These calculated values have been blurred a little, so none is exact

approximate DFT-HSE06 predicts that Ta incorporated on the Hf sublattice next to Si incorporated on the Hf sublattice in ordered Hf₀.₅Zr₀.₅O₂ [Pc] (ordered alloy) has a binding energy Eb (> 0 is attractive) for Si_Hf⁰ + Ta_Hf⁺¹ → (Si_Hf–Ta_Hf)⁺¹ of 0.48 eV. approximate DFT-HSE06 gives a Si monovacancy next to N incorporated on the C sublattice in zincblende silicon carbide (remark: v_Si can rearrange into a lower defect) a binding energy Eb (> 0 is attractive) for N_C⁺¹ + V_Si⁰ → (N_C–V_Si)⁺¹ of 0.79 eV. approximate DFT-HSE06 gives a Hf monovacancy next to Zr incorporated on the Hf sublattice in o-hafnia [Pca2₁] (remark: Zr_Hf–v_Hf(0) has rearranged away from the named sites; the host may rearrange around Zr_Hf–v_Hf(0); Zr_Hf–v_Hf can rearrange into a lower defect; v_Hf(0) can rearrange into a lower defect; the host may rearrange around v_Hf(0); v_Hf can rearrange into a lower defect) a binding energy Eb (> 0 is attractive) for neutral pair from neutral constituents of -0.04 eV. approximate DFT-HSE06 predicts that Pt on a lattice site next to As on a lattice site in silicon (Si) has a binding energy Eb (> 0 is attractive) for As_Si⁺¹ + Pt_Si⁻¹ + e⁻ → (As_Si–Pt_Si)⁻¹ of 0.63 eV.